Machine-learning estimates, not calculations

Within ML-predicted r2SCAN+rVV10, C40 NbGe<sub>2</sub>(10-10) grown on tetragonal NbP(001) is found to have an ideal work of separation (W<sub>sep</sub>) of 3.92 J m⁻². L12 ThRh<sub>3</sub>(100) grown on cubic LaP(100) was studied in ML-predicted r2SCAN+rVV10 (remark: this method failed a lab check: work of separation), where its ideal work of separation (W<sub>sep</sub>) equals 3.96 J m⁻². β-PbF<sub>2</sub>(110) grown on spinel Mg<sub>2</sub>GeO<sub>4</sub>(110) was studied in ML-predicted r2SCAN+rVV10, where its ideal work of separation (W<sub>sep</sub>) equals 1.26 J m⁻². cubic LuS(100) grown on monoclinic CaGa<sub>4</sub>O<sub>7</sub>(110) was studied in ML-predicted r2SCAN+rVV10 (remark: this method failed a lab check: work of separation), where its ideal work of separation (W<sub>sep</sub>) equals 2.07 J m⁻². hexagonal TaSi<sub>2</sub>(10-10) grown on bcc V(100) was studied in ML-predicted r2SCAN+rVV10, where its ideal work of separation (W<sub>sep</sub>) equals 4.59 J m⁻². Within ML-predicted r2SCAN+rVV10, L12 ThRh<sub>3</sub>(111) grown on cubic ZrIr<sub>3</sub>(110) is found to have an ideal work of separation (W<sub>sep</sub>) of 4.26 J m⁻². Within ML-predicted r2SCAN+rVV10, Cd(0001)/PdCoO<sub>2</sub>(01−12) (remark: this method has passed no lab check, and failed one on pairs that react) is found to have a separation work of 1.28 J m⁻². kesterite Cu<sub>2</sub>ZnSnS<sub>4</sub>(001) grown on cubic GaP(100) was studied in ML-predicted r2SCAN+rVV10, where its ideal work of separation (W<sub>sep</sub>) equals 1.82 J m⁻².